| compound | symmetry | method | remark | result |
|---|---|---|---|---|
| monolayer ZrSe3 on NbSe2 | - | ML-r2SCAN+rVV10 | - | unrelaxed work of separation 0.30 J/m² |
| La2GaSi | P2_1/m | ML-r²SCAN | - | plasma frequency 2.36 eV |
| AlN/InAlN (In fraction 0.1875) heterojunction, strained to ZnO (0001) | - | ML-HSE06 + spin-orbit coupling | this method failed a lab check | electron barrier from the first layer into the second -0.96 eV |
| amorphous Sn58Ca24Al18 oxide | - | ML-r2SCAN+rVV10 | a learned potential made the glass | Young's modulus 114 GPa |
| Pb (111)/rhombohedral perovskite-structured LaAlO3 (11−20) interface | - | ML-r2SCAN+rVV10 with HSE06 band edges | - | electron barrier 1.41 eV |
| a-SiO2/(In,Nd)Ox/a-HfO2 (In:Nd = 75:25 in the interlayer) | - | ML-r²SCAN | a learned potential made the glass; this method failed a lab check; the HfO2 is largely crystalline | threshold shift -0.275 V |
| LaAl11FeCoPt2 (001) surface | C2/m | ML-r²SCAN | - | work function 3.37 eV |
| Zn0.0625Mg0.9375S0.625Se0.125Te0.25/InAlAs (In fraction 0.8125) heterojunction, strained to InP (110) | - | ML-HSE06 + spin-orbit coupling | this method failed a lab check | electron barrier from the first layer into the second -0.87 eV |